These calculated values have been blurred a little, so none is exact.

The approximate HSE06 with spin–orbit coupling data give the shift of the electron barrier for the Se impurity occupying Si site 1 in the amorphous Ti0.50Si0.50 contact film on Si (sample 13, neighbouring atoms: 3 Ti and 3 Si) as about 0.11 eV.
As for silicon contacted by amorphous Ti0.50Si0.50 (sample 14) with Al in place of Si at site 1 of plane 2 (4 neighboring Si atoms), the shift of the electron barrier with approximate r2SCAN (VASP, relaxed) comes out at 0.0 eV.
The approximate r2SCAN (VASP, unrelaxed, cells: 4) shift of the electron barrier for Ga for Si in plane 2 (site 2, with 4 Si as neighbours) at a contact of amorphous Ti0.33Si0.67 on Si, sample 4 is 0.7 eV.
Method: approximate r2SCAN (VASP, relaxed); property: shift of the electron barrier; structure: wide sample 6 of the contact of amorphous Ti0.50Si0.50 on silicon with Si replaced by Ga at plane 3, site 1 (4 Si neighbours); value: about 0.22 eV.
The entry for the In dopant occupying Si site 1 in layer 3 of an amorphous Ti0.50(Si,Ge)0.50 contact to Si0.5Ge0.5 (2 Ge and 2 Si nearest neighbors, sample 9) records the approximate r2SCAN (VASP, relaxed, spin orbit: False) shift of the electron barrier as about 0.6 eV.
Within approximate r2SCAN (VASP, relaxed), the shift of the electron barrier for As in a void on the film side of the a-Ti0.50(Si,Ge)0.50/Si0.5Ge0.5 interface (sample 5, site 3, coordinated by 3 Ti, 3 Ge and 2 Si) comes to 0.0 eV.
The shift of the electron barrier for silicon contacted by amorphous Ti0.50Si0.50 (sample 1) with Al in place of Si at site 2 of plane 5 (4 neighboring Si atoms), according to approximate HSE06 with spin–orbit coupling, is about 0.9 eV.
